Estimates for ideal, clean interfaces

Crystal; Theory; Remark; W_sep [J/m²]
TaMoN (001) [P4/nmm]/Ca4P2O (001) [I4/mmm] interface; estimated r2SCAN+rVV10; this method failed a lab check: work of separation; 1.1
Pm-3m CuAu3(110) on P-43m Cu3NbS4(110); estimated r2SCAN+rVV10; this method failed a lab check: work of separation; 1.3